{"formula": "Ta(110) deposited on SnO2(101)", "xc": "ML-r²SCAN+rVV10", "metal–substrate distance [Å]": 1.18}
{"formula": "CuPd(110) deposited on BeO(10−10)", "xc": "ML-r²SCAN+rVV10", "metal–substrate distance [Å]": 2.26}
{"formula": "Ir(001) deposited on B-ended ZrB2(0001)", "xc": "ML-r²SCAN+rVV10", "metal–substrate distance [Å]": 1.83}
{"formula": "Al(001) deposited on CaWO4(112)", "xc": "ML-r²SCAN+rVV10", "metal–substrate distance [Å]": 1.35}
{"formula": "Pb(111) deposited on N-ended MoN(11−20)", "xc": "ML-r²SCAN+rVV10", "metal–substrate distance [Å]": 2.12}
{"formula": "Mg(0001) on TaN(10−11) (ε-TaN structure)", "xc": "ML-r²SCAN+rVV10", "metal–substrate distance [Å]": 1.50}
{"formula": "Pt(001) on TiO2(001) (brookite structure)", "xc": "ML-r²SCAN+rVV10", "metal–substrate distance [Å]": 1.85}
{"formula": "CoAl(110) deposited on rutile-type TiO2(100)", "xc": "ML-r²SCAN+rVV10", "metal–substrate distance [Å]": 1.42}
{"formula": "Ni(111) deposited on GaPO4(01−12)", "xc": "ML-r²SCAN+rVV10", "metal–substrate distance [Å]": 1.66}
{"formula": "Cu(001) deposited on RhSi(110)", "xc": "ML-r²SCAN+rVV10", "metal–substrate distance [Å]": 1.49}
{"formula": "Zn(0001) deposited on VN(110)", "xc": "ML-r²SCAN+rVV10", "metal–substrate distance [Å]": 2.13}
{"formula": "Tl(0001) deposited on B-ended MoB2(0001)", "xc": "ML-r²SCAN+rVV10", "metal–substrate distance [Å]": 2.54}
{"formula": "Ga(010) deposited on SrO(001)", "xc": "ML-r²SCAN+rVV10", "metal–substrate distance [Å]": 2.60}
{"formula": "Ba(110) on Sr-ended SrHfO3(101) (orthorhombic perovskite structure)", "xc": "ML-r²SCAN+rVV10", "metal–substrate distance [Å]": 2.66}
{"formula": "Pt(111) deposited on B-ended Ta2B(001)", "xc": "ML-r²SCAN+rVV10", "metal–substrate distance [Å]": 1.58}
{"formula": "Ni(001) deposited on BaO-ended BaSnO3(001)", "xc": "ML-r²SCAN+rVV10", "metal–substrate distance [Å]": 2.34}